{"compound": "Co1 P1 Pd1", "space_group": "Pnma", "method": "ML-DFT-r2SCAN", "DOS at E_F [per eV per atom]": 0.219}
{"compound": "Bi3 Mn3 Sb1", "space_group": "P-1", "method": "ML-r2SCAN+rVV10", "DOS at E_F [per eV per atom]": 0.433}
{"compound": "Al7 Os6 Sn7", "space_group": "R3", "method": "ML-DFT-r2SCAN", "DOS at E_F [per eV per atom]": 0.407}
{"compound": "Ga4 Pd1 Pt1 Sr2", "space_group": "Amm2", "method": "ML-DFT-r2SCAN", "DOS at E_F [per eV per atom]": 0.430}
{"compound": "Sc4SeBr6", "space_group": "Pbam", "method": "ML-r2SCAN+rVV10", "DOS at E_F [per eV per atom]": 0.381}
{"compound": "Ca1 Mg11 Pt1", "space_group": "C2/m", "method": "ML-DFT-r2SCAN", "DOS at E_F [per eV per atom]": 0.509}
{"compound": "C3 Cr4 Ge3 Zr2", "space_group": "C2/c", "method": "ML-DFT-r2SCAN", "DOS at E_F [per eV per atom]": 0.478}
{"compound": "Cd24 Hg7 Nb1 Te32", "space_group": "Cm", "method": "ML-r2SCAN+rVV10", "DOS at E_F [per eV per atom]": 0.0462}
{"compound": "Ge10 Lu5 Pt4", "space_group": "P4/mbm", "method": "ML-DFT-r2SCAN", "DOS at E_F [per eV per atom]": 0.319}
{"compound": "Ba5Ga2As", "space_group": "I4/mcm", "method": "ML-DFT-r2SCAN", "DOS at E_F [per eV per atom]": 0.462}
{"compound": "Ge2 La2 Mg1", "space_group": "P4/mbm", "method": "ML-DFT-r2SCAN", "DOS at E_F [per eV per atom]": 0.344}
{"compound": "Ba1 La2 Mg1", "space_group": "Pmn21", "method": "ML-DFT-r2SCAN", "DOS at E_F [per eV per atom]": 1.05}
{"compound": "Co1 Ir1 O4", "space_group": "I41md", "method": "ML-r2SCAN+U", "DOS at E_F [per eV per atom]": 0.358}
{"compound": "Ba6Pd2Zn", "space_group": "P-31m", "method": "ML-DFT-r2SCAN", "DOS at E_F [per eV per atom]": 0.639}
{"compound": "Bi2 Ga1 La7 N2", "space_group": "I4/mmm", "method": "ML-r2SCAN+rVV10", "DOS at E_F [per eV per atom]": 0.676}
{"compound": "As2 Co6 Cr1 Pt9 W1", "space_group": "P-421m", "method": "ML-DFT-r2SCAN", "DOS at E_F [per eV per atom]": 0.484}